Machine-learning estimates, not calculations

Task: estimate the ML-estimated r²SCAN result for Br migration by the vacancy mechanism in Co in P63/mmc (hcp, on Co's site, paired with a vacancy of Co).
Answer: migration barrier 0.89 eV

Task: estimate the surrogate r²SCAN result for In migration by the interstitial mechanism in SiC in P63mc (4H, charge +3).
Answer: migration barrier 2.35 eV

Task: estimate the ML-estimated r²SCAN result for migration of the sulfur interstitial in rhombohedral lithium tantalate (q = +2).
Answer: migration barrier 1.3 eV

Task: estimate the ML-estimated r²SCAN result for migration of the chromium interstitial in rutile stannic oxide (q = +6).
Answer: migration barrier 1.16 eV

Q: What does ML-estimated r²SCAN give for migration of the iron interstitial in anatase titania (q = +1)?
A: The migration barrier is 0.7 eV.

Q: What does ML-r²SCAN give for the germanium–vacancy pair moving on the zinc sublattice in zincblende zinc(II) selenide (q = 0)?
A: The migration barrier is 1.72 eV.

Task: estimate the ML-HSE result for migration of the gold interstitial in zincblende cadmium telluride (q = +1).
Answer: migration barrier 0.49 eV

Q: What does ML-estimated r²SCAN give for migration of the silicon interstitial in zincblende aluminum arsenide (q = -1)?
A: The migration barrier is 0.87 eV.

Task: estimate the ML-predicted r²SCAN result for migration of the phosphorus interstitial in α-quartz germanium oxide (q = +3).
Answer: migration barrier 1.55 eV

Task: estimate the estimated HSE result for migration of the phosphorus interstitial in tetragonal strontium titanium oxide (q = +3).
Answer: migration barrier 1.74 eV

Task: estimate the ML-r²SCAN result for migration of the chromium interstitial in fluorite-type calcium fluoride (q = +2).
Answer: migration barrier 1.81 eV

Task: estimate the ML-predicted HSE result for Al migration by the interstitial mechanism in HfO2 in P21/c (monoclinic, charge +1).
Answer: migration barrier 2.62 eV

Task: estimate the ML-r²SCAN result for the carbon–vacancy pair moving on the oxygen sublattice in tetragonal zirconium oxide (q = +2).
Answer: migration barrier 1.42 eV

Task: estimate the ML-r²SCAN result for the antimony–vacancy pair moving on the germanium sublattice in diamond-cubic germanium (q = 0).
Answer: migration barrier 0.94 eV

Q: What does ML-r²SCAN give for migration of the nitrogen interstitial in zincblende indium(III) phosphide (q = -3)?
A: The migration barrier is 1.62 eV.

Task: estimate the estimated r²SCAN result for migration of the carbon interstitial in zircon-type ZrSiO4 (q = -2).
Answer: migration barrier 1.29 eV